Values estimated by a neural network for real and hypothetical materials (not simulated directly).

Crystal, Symmetry, Theory, Localised surface plasmon Q factor (−ε1/ε2) for 633 nm light
YZnRuGe2, P4/nmm, ML-DFT-r2SCAN, 0.03
Ti4In5Al, P4/m, ML-DFT-r2SCAN, 0.00
Hf2P3Si, R-3m, ML-DFT-r2SCAN, 0.04
Bi3InO, C2/c, ML-r2SCAN+rVV10, 0.13
Zr2Ti2CrFePt18, P3m1, ML-DFT-r2SCAN, 0.00
AuGe5, P4/mmm, ML-DFT-r2SCAN, 0.74
CeCo4P2, P42/mnm, ML-DFT-r2SCAN, 0.08
Yb2Ni3Ac6, Cmmm, ML-DFT-r2SCAN, 0.32
B5Cu2Si, Pbam, ML-DFT-r2SCAN, 0.10
Pd3Al11, Immm, ML-DFT-r2SCAN, 0.36
Hf28Nb4VB7C24, P1, ML-DFT-r2SCAN, 0.00
ZnMg2In2, P4/mbm, ML-DFT-r2SCAN, 1.72
CrCo2Pt4, C2/m, ML-DFT-r2SCAN, 0.31
Y2MgNi2, Imm2, ML-DFT-r2SCAN, 0.23
In7Ga3Sb2, P2/m, ML-DFT-r2SCAN, 1.00
Ta3CrN4, P63/mmc, ML-DFT-r2SCAN, 0.03
BaPr2Mg4ZnHg2, I-4, ML-DFT-r2SCAN, 0.32
La2Pt6Sn, P4/mmm, ML-DFT-r2SCAN, 0.11
La3Mg6Ni2Ag7Pd16, Cmcm, ML-DFT-r2SCAN, 0.31
TiMg4, P4/mcc, ML-r2SCAN+rVV10, 0.68
Sn5Te7, P-3m1, ML-DFT-r2SCAN, 0.00
Zr8V2GeP, Fd-3m, ML-DFT-r2SCAN, 0.05
HfZnGaCo2, P4/mbm, ML-DFT-r2SCAN, 0.04
LiAg4, I4/m, ML-DFT-r2SCAN, 6.05